# Properties predicted by machine learning for known or invented materials

Compound  Theory  Remark  E_c − E_F at the interface [eV]
ZrSiS/single-layer WSSe (Se side down)  ML-r²SCAN+rVV10 with HSE06 band edges  this method failed a lab check  1.6